BaMgPd2O6 (P-31m), (10-10) surface by ML-r2SCAN → specific surface energy 1.27 J/m^2